Output of a DFT surrogate for possibly hypothetical materials (not simulated directly).

ML-r²SCAN predicts that orthorhombic Ga2InIr4Fe (#29) has a transverse acoustic velocity of 2.28 km s⁻¹. ML-r²SCAN+U gives triclinic V25O32 (#1) a transverse acoustic velocity of 4.13 km s⁻¹. ML-r²SCAN predicts that Ca2Rh3Ir (R-3m) has a transverse acoustic velocity of 2.55 km s⁻¹. ML-r²SCAN predicts that hexagonal MoTiP (#189) has a transverse acoustic velocity of 4.25 km s⁻¹. ML-r²SCAN predicts that SiNiZnGe (F-43m) has a transverse acoustic velocity of 1.92 km s⁻¹. ML-r²SCAN+rVV10 gives rhombohedral SnInTe3 (#148) a transverse acoustic velocity of 1.40 km s⁻¹. ML-r²SCAN predicts that BaRhAg2Sn4 (Amm2) has a transverse acoustic velocity of 1.74 km s⁻¹. ML-r²SCAN gives Sc3Ti3Ga2Co3Ni3 (Cmcm) a transverse acoustic velocity of 3.00 km s⁻¹. ML-r²SCAN+rVV10 gives orthorhombic ZrO4C (#61) a transverse acoustic velocity of 3.62 km s⁻¹. ML-r²SCAN gives Mg2Ga6Ni3Ge3Sb (P4/mmm) a transverse acoustic velocity of 2.02 km s⁻¹. ML-r²SCAN+rVV10 gives trigonal SnInO3 (#162) a transverse acoustic velocity of 2.43 km s⁻¹. ML-r²SCAN predicts that rhombohedral Sn3Ni14Ga3Mg29Ge7 (#166) has a transverse acoustic velocity of 3.23 km s⁻¹. ML-r²SCAN predicts that orthorhombic SnGa2Ag5 (#71) has a transverse acoustic velocity of 1.45 km s⁻¹. ML-r²SCAN+U predicts that rhombohedral Al2BiLaO6 (#146) has a transverse acoustic velocity of 3.69 km s⁻¹. ML-r²SCAN predicts that hexagonal PbErB (#189) has a transverse acoustic velocity of 2.14 km s⁻¹. ML-r²SCAN gives Al3HfO (Cmcm) a transverse acoustic velocity of 3.40 km s⁻¹. ML-r²SCAN gives monoclinic Ga3In6Mg6Si (#12) a transverse acoustic velocity of 1.64 km s⁻¹. ML-r²SCAN predicts that tetragonal La3CuSi9Pd2 (#107) has a transverse acoustic velocity of 3.10 km s⁻¹. ML-r²SCAN+rVV10 gives monoclinic Sr2SiSe4 (#11) a transverse acoustic velocity of 1.92 km s⁻¹. ML-r²SCAN gives triclinic Co2VLa9Se7O10 (#2) a transverse acoustic velocity of 2.50 km s⁻¹. ML-r²SCAN predicts that Ba2Ag6InSi (R-3m) has a transverse acoustic velocity of 1.56 km s⁻¹. ML-r²SCAN gives orthorhombic AuWNb14 (#65) a transverse acoustic velocity of 2.23 km s⁻¹. ML-r²SCAN predicts that La3Cu2Si4 (C2/m) has a transverse acoustic velocity of 3.30 km s⁻¹. ML-r²SCAN gives Sr3CdAl4 (Pmmn) a transverse acoustic velocity of 2.48 km s⁻¹. ML-r²SCAN predicts that tetragonal Rh4TaHf5 (#123) has a transverse acoustic velocity of 1.82 km s⁻¹. ML-r²SCAN gives monoclinic Ga2Ni4Ba2Sr (#12) a transverse acoustic velocity of 1.75 km s⁻¹. ML-r²SCAN predicts that cubic Ge3Zn3P (#227) has a transverse acoustic velocity of 2.47 km s⁻¹. ML-r²SCAN gives cubic GaTi3 (#223) a transverse acoustic velocity of 3.58 km s⁻¹. ML-r²SCAN gives trigonal Ga2Au2YSr (#164) a transverse acoustic velocity of 2.04 km s⁻¹. ML-r²SCAN gives monoclinic VURbO6 (#14) a transverse acoustic velocity of 1.92 km s⁻¹. ML-r²SCAN predicts that tetragonal Zn4Sr5B (#123) has a transverse acoustic velocity of 2.21 km s⁻¹. ML-r²SCAN gives Sc2Pd4CuGe3 (P-4m2) a transverse acoustic velocity of 1.86 km s⁻¹.